Estimates for ideal, clean interfaces

TbNiSb (110) grown on BP (110) by estimated r²SCAN+rVV10 -> work of separation per unit area 2.14 J/m2
Mo3B2 (110) grown on PdAs2 (110) by estimated r²SCAN+rVV10 -> work of separation per unit area 3.57 J/m2
P4/mmm NbIr(101) on P21/c Ba2TiO4(001) by estimated r²SCAN+rVV10 (remark: this method failed a lab check: work of separation) -> work of separation per unit area 1.3 J/m2
Ni (100) grown on CaHCl (001) by estimated r²SCAN+rVV10 (remark: this method failed a lab check: work of separation) -> work of separation per unit area 0.49 J/m2
P4/mbm Nb3B2(110) on P6/mmm ZrB2(10-11) by estimated r²SCAN+rVV10 -> work of separation per unit area 4.57 J/m2
Pbca HfO2(010) on Fm-3m CaF2(110) by estimated r²SCAN+rVV10 -> work of separation per unit area 1.4 J/m2
CaMgC2O6 (10-11) grown on GaPO4 (10-10) by estimated r²SCAN+rVV10 -> work of separation per unit area 1.23 J/m2
SrPd5 (10-10) grown on Nb3Se4 (10-10) by estimated r²SCAN+rVV10 -> work of separation per unit area 2.09 J/m2
InGaSb2 (001) [zincblende (100)] grown on In4Te3 (010) by estimated r²SCAN+rVV10 -> work of separation per unit area 0.54 J/m2
P-3m1 PtSe2(0001) on Fm-3m Mg2Si(110) by estimated r²SCAN+rVV10 (remark: this method failed a lab check: work of separation) -> work of separation per unit area 0.63 J/m2
P4/mmm SrNb4O6(001) on Pm-3n Mo3Ga(110) by estimated r²SCAN+rVV10 -> work of separation per unit area 2.29 J/m2
Co2Si (001) grown on WS2 (0001) by estimated r²SCAN+rVV10 (remark: this method failed a lab check: work of separation) -> work of separation per unit area 0.8 J/m2
SrMg (100) grown on ZnCr2O4 (100) by estimated r²SCAN+rVV10 (remark: this method failed a lab check: work of separation) -> work of separation per unit area 3.6 J/m2
F-43m InAs(110) on Cmc21 K2Se3(100) by estimated r²SCAN+rVV10 -> work of separation per unit area 0.63 J/m2
NbGe2 (10-10) grown on Ta2N (10-10) by estimated r²SCAN+rVV10 -> work of separation per unit area 3.74 J/m2
MgAu (110) grown on Ag2ZnSnS4 (001) by estimated r²SCAN+rVV10 (remark: this method failed a lab check: work of separation) -> work of separation per unit area 0.97 J/m2